formula	symmetry	case	functional	remark	result
monoclinic magnesium manganese oxide Mg5MnO6	C2/m	-	ML-r2SCAN+U	-	effective mass of holes 8 mₑ
monoclinic gallium aluminum phosphide Ga3AlP4	P2_1/c	-	ML-r2SCAN and r2SCAN+rVV10	-	clamped-ion dielectric permittivity ε(∞) 9
hexagonal Zr	P6_3/mmc	dilute Ge solute	ML-r²SCAN	-	E_sol relative to the pure solute element -1.1 eV
non-crystalline Si22.8Zn12Mg3.9O61.4	-	-	ML-r²SCAN	a learned potential made the glass	εs 6.5